{"formula": "ScCoCu2", "sg": "I4/mmm", "xc": "ML-r²SCAN", "lowest plasmon energy [eV]": 13.4}
{"formula": "monoclinic Ba4Ca3Mg3Se12Sr2", "sg": "P2/m", "xc": "ML-r²SCAN", "r²SCAN bandgap excluding SOC [eV]": 2.34}
{"formula": "trigonal C6Hf5Nb", "sg": "P3112", "xc": "ML-r²SCAN", "daylight transmittance of a 10 nm film [%]": 31.6}
{"formula": "tetragonal Ag2Ca12Ni12Si11Tb", "sg": "I4/mmm", "xc": "ML-r²SCAN", "spectral reflectance R(λ) at 450 nm [%]": 43.2}